Predictions of a model fitted to DFT for possibly hypothetical materials (not first-principles results):

amorphous SiO$_2$–HfO$_2$ dielectric stack incorporating a layer of Ac–Gd–O with cation fractions of 75% Ac and 25% Gd | ML-r2SCAN (remark: a learned potential made the glass; this method failed a lab check; the HfO2 is largely crystalline) | ΔV$_{th}$: -0.579 V
LiF(100) [Fm$\bar{3}$m]/PtSn(10$\bar{1}$1) [P6$_3$/mmc], lattice match 3 | ML-r2SCAN+rVV10 (remark: this method failed a lab check) | work of interfacial separation: 0.45 J/m2
zirconium silicon selenide [P4/nmm] | ML-r2SCAN | electron-phonon resistivity at 300 K: 20.5 μΩ-cm
Pm-3m ZrRh3(100) on I-43d Cu15Si4(100) | ML-r2SCAN+rVV10 (remark: this method failed a lab check) | work of interfacial separation: 4.05 J/m2
Pd(110) [Fm$\bar{3}$m]/Mg$_2$Ge(111) [Fm$\bar{3}$m] interface | ML-r2SCAN+rVV10 with HSE06 band edges (remark: this method failed a lab check) | electron Schottky barrier: 0.21 eV
B$_{10}$H$_{24}$C$_{14}$N$_4$O$_9$ [P$\bar{1}$] | ML-r2SCAN+rVV10 | estimated VBM–CBM gap: 3.51 eV
AcLaN2 [R-3m] | ML-r2SCAN+rVV10 | shear modulus μ: 66 GPa
Si/In0.5Al0.3125Ga0.1875As0.125P0.875 on Ge(001) | ML-HSE06 + spin-orbit coupling (remark: this method failed a lab check) | conduction band offset E$_c$(In$_{0.5}$Al$_{0.3125}$Ga$_{0.1875}$As$_{0.125}$P$_{0.875}$) − E$_c$(Si): 0.84 eV
Pnma Ca3SiO(100) on I4/m Ga2Te5(101) | ML-r2SCAN+rVV10 with HSE06 band edges | valence band offset E$_v$(Ca$_3$SiO) − E$_v$(Ga$_2$Te$_5$): 1.20 eV
Ba$_8$Mg$_5$Zn$_5$Ga$_3$Co$_3$Ru$_3$ [P4/nmm] | ML-r2SCAN | plasma energy ħω_p: 1.66 eV
Ge36H20ClF11 [P-1] | ML-HSE06 | estimated VBM–CBM gap: 1.70 eV
Ca$_x$Pb$_{1-x}$SnO$_3$ (x = 0.5)/LaGaO$_3$ interface, strained to SrTiO$_3$ (001) | an ML model of a dielectric-dependent hybrid + spin-orbit coupling (remark: this method failed a lab check) | conduction band offset E$_c$(LaGaO$_3$) − E$_c$(Ca$_{0.5}$Pb$_{0.5}$SnO$_3$): 1.29 eV
B$_{0.58}$Al$_{0.22}$Si$_{0.2}$O$_{0.69}$N$_{0.61}$ glass | ML-r2SCAN (remark: a learned potential made the glass) | static dielectric constant: 5.74
LaNi$_2$Si$_5$ [Immm] | ML-r2SCAN | estimated VBM–CBM gap: 0.00 eV
ZnNpF$_6$ [Fm$\bar{3}$m], (111) slab, from the bulk band edges | ML-HSE06 | VBM depth below vacuum: 8.75 eV
Fm-3m Cu(100) on I41/a BaMoO4(001) | ML-r2SCAN+rVV10 with HSE06 band edges (remark: this method failed a lab check) | electron Schottky barrier: 0.95 eV
BaTaF7 (barium tantalum fluoride) [No. 205], interstitial H atom, at the allowed chemical potentials that minimize its formation energy | ML-r2SCAN with HSE06 band edges (remark: further charges may be stable) | formation energy ΔE$_f$ with the Fermi level at the center of the bandgap: 0.31 eV
Y$_2$Zn$_3$GaSnAu [Fmmm] | ML-r2SCAN | plasma energy ħω_p: 3.75 eV
AlIn4GeOs2 [C2/m] | ML-r2SCAN | incompressibility: 109 GPa
MgAu2Sn [Cmcm] | ML-HSE06 | estimated VBM–CBM gap: 0.00 eV
amorphous Si60In28Se12 oxide | ML-r2SCAN+rVV10 (remark: a learned potential made the glass) | ΔE$_f$: -2.46 eV atom⁻¹
In$_{83}$Al$_{17}$ glass (2.431 g/cm3) | ML-r2SCAN+rVV10 (remark: a learned potential made the glass) | ΔE$_f$: 0.06 eV atom⁻¹
Si$_{0.34}$Hf$_{0.34}$Ta$_{0.32}$O$_{0.48}$N$_{1.12}$ glass | ML-r2SCAN+rVV10 (remark: a learned potential made the glass) | mass density: 7.81 g cm⁻³
Pb(111) on Ru-ended RuSi(111) (caesium chloride structure) | ML-r2SCAN+rVV10 (remark: this method failed a lab check) | work of separation (WoS): 1.70 J/m2